Estimated by a model fitted to DFT

According to ML-HSE06, Li on Hf's site next to W on Hf's site in monoclinic HfO2 (P21/c) (remark: shallow levels aren't counted) has a E(-2/-3) − E_VBM of 4.28 eV. According to estimated HSE06, Zn on Si's site next to interstitial O in zinc-blende SiGe (F-43m) (an ordered alloy) has a binding energy of the -2 complex of 0 eV. According to ML-HSE06, the nearest-neighbour configuration of one Ag atom in place of a host Ga atom and an empty Ga lattice site in zinc-blende GaP has a charge-conserving binding energy for Ag_Ga(-1) + v_Ga(-2) → Ag_Ga–v_Ga(-3) of 0.11 eV. According to estimated HSE06, one Fe atom in place of a host Al atom paired with a single Hf atom replacing Al at nearest-neighbour distance in theta-Al2O3 has a binding energy with pair and constituents neutral of 2.57 eV. According to ML-HSE06, a Ca atom occupying a Ti site paired with P replacing an O atom in rutile TiO2 (remark: shallow levels aren't counted) has a transition level above valence band (-1/-3) of 2.28 eV. At the ML-HSE06 hybrid DFT level, interstitial vanadium diffusion in 3C-CSi (F-43m, #216) (q=+1) shows a migration barrier of 2.89 eV. At the ML-HSE06 level, Al in place of one C atom next to a Zn_C substitution in C (Fd-3m) shows an energy gain upon Al_C(0) + Zn_C(+1) → Al_C–Zn_C(+1) of 3.8 eV. At the estimated HSE06 level, S on interstitial sites with charge 0 in ZnTe (zinc-blende) shows a migration enthalpy of 0.76 eV. According to estimated HSE06, Cu on B's site next to Li on B's site in h-BN (P63/mmc) (remark: shallow levels aren't counted) has a charge transition level (-3/-4) below the conduction band minimum of 1.12 eV. At the ML-r2SCAN level, the +2 state of Se substituting O and migrating via a O vacancy in Ga2O3 (β-phase) shows a diffusion barrier of 2.44 eV. At the ML-predicted HSE06 level, N on the As sublattice paired with Sn occupying one Al site at nearest-neighbour distance in zinc-blende AlAs (remark: shallow levels aren't counted) shows a 0/-1 level, VBM-referenced of 1.85 eV. According to surrogate r2SCAN, vacancy-assisted Ni on Ga sites (with V_Ga) carrying total charge -2 in GaN (wurtzite) has a diffusion barrier of 2.48 eV. At the ML-predicted HSE06 level, Y on Si's site next to interstitial F in alpha-quartz SiO2 (P3221) (remark: shallow levels aren't counted) shows a transition level above valence band (+2/+1) of 0.07 eV. At the ML-predicted r2SCAN level, I interstitial with charge -1 in HfSiO4 (I41/amd) (zircon-type) shows a diffusion barrier of 0.29 eV. At the ML-estimated r2SCAN level, the Br interstitial in the +1 charge state in orthorhombic YF3 shows an activation energy for migration of 0.88 eV. According to surrogate HSE06, Sr on Sc's site next to Zr on Sc's site in cubic Sc2O3 (remark: shallow levels aren't counted) has a transition level above valence band (+1/0) of 0.51 eV.